Machine-learning estimates, not calculations

[estimated DFT-HSE06] wurtzite aluminium nitride (P63mc), potassium–yttrium complex (K_{Al}–Y_{Al}) (remark: shallow levels aren't counted): transition level below conduction band (+2/+1) = 5.3 eV